ML estimates for known or invented materials (not calculations):

We ran ML-DFT (r2SCAN) on Hf2Sc6Ta6Mn3Ir3C11 [P4/mmm] and found that its energy of formation is -0.8 eV per atom. When the gold iridium telluride AuIr2Te4 [Fd-3m] is calculated with ML-r²SCAN+rVV10, the energy of formation is -0.2 eV per atom. We ran ML-r²SCAN+rVV10 on GaAl2Sb3Te6As2 [C2/m] and found that its energy of formation is -0.3 eV per atom. When the potassium lithium titanium fluoride K3Li2Ti2F11 [P-1] is calculated with ML-r²SCAN+U, the energy of formation is -3.4 eV per atom.